- cubic GaN(110)/cubic GaAs(100) heterojunction, lattice match 2: ML-r2SCAN+rVV10 with HSE06 band edges valence band discontinuity ΔE_v (positive if higher in GaN) -1.55 eV
- hexagonal Al5C3N(0001)/rhombohedral B(10-11) heterojunction: ML-r2SCAN+rVV10 with HSE06 band edges valence band discontinuity ΔE_v (positive if higher in Al5C3N) -1.65 eV
- tetragonal HgI2(001)/cubic Ar(110) heterojunction: ML-r2SCAN+rVV10 with HSE06 band edges valence band discontinuity ΔE_v (positive if higher in HgI2) 4.76 eV
- Fm-3m Rb2PtCl6(111) on Fm-3m Cs2PtCl6(111): ML-r2SCAN+rVV10 with HSE06 band edges valence band discontinuity ΔE_v (positive if higher in Rb2PtCl6) 0.00 eV
- cubic K2O(110)/tetragonal Cu2HgSiTe4(001) heterojunction: ML-r2SCAN+rVV10 with HSE06 band edges valence band discontinuity ΔE_v (positive if higher in K2O) -0.84 eV
- fluorite CaF2(110)/rhombohedral NaErS2(10-14) heterojunction: ML-r2SCAN+rVV10 with HSE06 band edges (remark: 4f levels left out) valence band discontinuity ΔE_v (positive if higher in CaF2) -4.76 eV
- hexagonal MoSe2(0001)/β-Ba2TiO4(001) heterojunction: ML-r2SCAN+rVV10 with HSE06 band edges valence band discontinuity ΔE_v (positive if higher in MoSe2) 0.29 eV
- half-Heusler YPtSb(110)/monoclinic ScAl3N4(010) [wurtzite (11-20)] heterojunction: ML-r2SCAN+rVV10 with HSE06 band edges valence band discontinuity ΔE_v (positive if higher in YPtSb) 2.93 eV
- P63/mmc BN(0001) on Fm-3m BaSe(100): ML-r2SCAN+rVV10 with HSE06 band edges valence band discontinuity ΔE_v (positive if higher in BN) -2.03 eV
- Fm-3m CaTe(100) on R-3m Ca2AsI(10-14): ML-r2SCAN+rVV10 with HSE06 band edges valence band discontinuity ΔE_v (positive if higher in CaTe) -0.20 eV
- cubic Si(100)/orthorhombic Te2SO7(010) heterojunction: ML-r2SCAN+rVV10 with HSE06 band edges valence band discontinuity ΔE_v (positive if higher in Si) 3.24 eV
- cubic Na2S(110)/rock-salt MgO(100) heterojunction, lattice match 2: ML-r2SCAN+rVV10 with HSE06 band edges valence band discontinuity ΔE_v (positive if higher in Na2S) 0.90 eV